Surrogate-model predictions for known or invented materials (not calculations)

tetragonal LuCsTe2 (No. 113)
functional: ML-HSE06
estimated Eg: 2.00 eV